formula, theory, electron Schottky barrier [eV]
CoAl(110) on ZnO(11−20) (wurtzite structure), ML-r²SCAN+rVV10 with HSE06 band edges, -0.1
B-type pentoxide-type Ta2O5 (110) with a Fe (110) overlayer, ML-r²SCAN+rVV10 with HSE06 band edges, 1.3
rhombohedral perovskite-type LaAlO3 (10−10) with a V (110) overlayer, ML-r²SCAN+rVV10 with HSE06 band edges, 1.4
ZrO2 (210) (polar orthorhombic hafnia type) with a Bi (0001) overlayer, ML-r²SCAN+rVV10 with HSE06 band edges, 2.2
Zn(0001) on Si2N2O(010) (sinoite structure), ML-r²SCAN+rVV10 with HSE06 band edges, 4.1
Sr-terminated orthorhombic perovskite-type SrZrO3 (101) with a Tl (0001) overlayer, ML-r²SCAN+rVV10 with HSE06 band edges, 2.1
CuPd(110) on LaInO3(001) (orthorhombic perovskite structure), ML-r²SCAN+rVV10 with HSE06 band edges, 2.0
orthorhombic perovskite-type LaScO3 (100) with a CuZn (110) overlayer, ML-r²SCAN+rVV10 with HSE06 band edges, 2.5
Ga2O3 (11−20) (corundum type) with an In (101) overlayer, ML-r²SCAN+rVV10 with HSE06 band edges, 0.3
orthorhombic perovskite-type YAlO3 (010) with a Sn (100) overlayer, ML-r²SCAN+rVV10 with HSE06 band edges, 3.8
thortveitite-type Sc2Si2O7 (110) with a CuZn (110) overlayer, ML-r²SCAN+rVV10 with HSE06 band edges, 1.9
M′-fergusonite-type YTaO4 (−111) with a Ni (111) overlayer, ML-r²SCAN+rVV10 with HSE06 band edges, 1.9
Mg(0001) on SiC(110) (zinc blende structure), ML-r²SCAN+rVV10 with HSE06 band edges, 0.5
K(110) on SiC(11−20) (4H structure), ML-r²SCAN+rVV10 with HSE06 band edges, 1.3
X1 oxyorthosilicate-type La2SiO5 (−101) with an Ag (001) overlayer, ML-r²SCAN+rVV10 with HSE06 band edges, 2.8
CuAu(101) on Sr-ended SrZrO3(101) (orthorhombic perovskite structure), ML-r²SCAN+rVV10 with HSE06 band edges, 2.3
rhombohedral trifluoride-type AlF3 (11−20) with a Ni (111) overlayer, ML-r²SCAN+rVV10 with HSE06 band edges, 2.0
olivine-type BeAl2O4 (100) with a RuAl (110) overlayer, ML-r²SCAN+rVV10 with HSE06 band edges, 5.0
ilmenite-type ZnTiO3 (0001) with an Ag (001) overlayer, ML-r²SCAN+rVV10 with HSE06 band edges, 2.0
BN (0001) (layered boron nitride type) with a Tl (0001) overlayer, ML-r²SCAN+rVV10 with HSE06 band edges, 2.3
bismite-type Bi2O3 (−101) with an Au (111) overlayer, ML-r²SCAN+rVV10 with HSE06 band edges, 2.1
rock salt-type LiF (001) with an Os (0001) overlayer, ML-r²SCAN+rVV10 with HSE06 band edges, 6.6
calcite-type MgCO3 (10−14) with a Ta (110) overlayer, ML-r²SCAN+rVV10 with HSE06 band edges, 2.2
Cu(111) on PbWO4(001) (scheelite structure), ML-r²SCAN+rVV10 with HSE06 band edges, 1.4